BaIn2Te4 has an ML-estimated bandgap that is 1.0 electron-volts.
LiCaInF6 has an ML-estimated bandgap that is 9.0 electron-volts.